{"compound": "NbVZnInAu", "space_group": "P4mm, tetragonal", "method": "ML-r²SCAN", "R(550 nm) [%]": 55}
{"compound": "Ca2RhIn3", "space_group": "Cm, monoclinic", "method": "ML-r²SCAN", "cohesive energy per atom [eV per atom]": 3.4}
{"compound": "SiMo2O8", "space_group": "P-3m1, trigonal", "method": "ML-r2SCAN with spin–orbit coupling", "SOC-induced conduction-band spin splitting [meV]": 0}
{"compound": "Sc2Pd4InAl", "space_group": "P4/mmm, tetragonal", "method": "ML-r²SCAN", "reflectance trough wavelength [nm]": 500}
{"compound": "Na2SiSe3", "space_group": "C2/m, monoclinic", "method": "ML-r2SCAN+rVV10", "predicted direct band gap [eV]": 2.4}
{"compound": "B2SbP", "space_group": "P-4m2, tetragonal", "system": "P self-interstitial, in the growth limit that most favours this defect", "method": "ML-r2SCAN with HSE06 band edges", "remark": "further charges may be stable", "E_form at the VBM (q = +2) [eV]": 5.5}
{"compound": "Rb2ZrCl6", "space_group": "Fm-3m, cubic", "method": "ML-r2SCAN+rVV10", "energy of the next conduction band above the lowest one [eV]": 0.0}
{"compound": "K2Ag2PdCl6", "space_group": "C2/m, monoclinic", "method": "ML-r2SCAN with spin–orbit coupling", "SOC-induced conduction-band spin splitting [meV]": 0}